These notes report only estimates from a machine-learned model of what the named methods would give, not calculations or measurements. Some random noise has been added.

Evaluating the dopant segregation energy for interstitial Zr at the plane of contact between Au and Si(111) (remark: an idealized interface) with estimated DFT (r2SCAN) gives -3.3 eV.
As for the F interstitial at the buried interface of Sc$_{5}$Sn$_{3}$-covered Si(001) (remark: an idealized interface), the segregation energy (final minus initial energy as the dopant leaves the semiconductor interior for the best interface site) with estimated DFT (r2SCAN) comes out at about -2.9 eV.
For an interface between NbGe$_{2}$ and Ge(110) containing Ti at an interstitial site (remark: an idealized interface), the estimated DFT (r2SCAN) segregation energy (final minus initial energy as the dopant leaves the semiconductor interior for the best interface site) is about -2.64 eV.
The estimated DFT (r2SCAN) value of the segregation energy per dopant atom for a single Zr interstitial at the interface of La$_{2}$Ni$_{3}$ on Si(001) (remark: an idealized interface) is -2.1 eV.
[estimated DFT (r2SCAN)] The segregation energy (dopant energy at the best interface site minus that inside the semiconductor) for the Nb$_{5}$Si$_{3}$ (relaxed from COD 1528784)/Ge(111) interface with In on the Ge sublattice (remark: an idealized interface) is -1.11 eV.
Going by estimated DFT (r2SCAN), the segregation energy (dopant energy at the best interface site minus that inside the semiconductor) for Au$_{2}$Ga on Si(001) with substitutional S at the interface (remark: an idealized interface) should be about -2.48 eV.
For the CoSi$_{2}$/Si(111) heterointerface hosting a single Mg atom replacing Si (remark: an idealized interface), the estimated DFT (r2SCAN) minimum segregation energy (interface minus semiconductor interior, at the most favourable site) is about -2.95 eV.
With estimated DFT (r2SCAN), the segregation energy (minimum dopant energy over interface sites minus its energy within the semiconductor) for one Cr atom in an interstitial position at an interface site in the LaSn$_{3}$ (relaxed from COD 5910073)/Si(110) stack (remark: an idealized interface) is -1.9 eV.
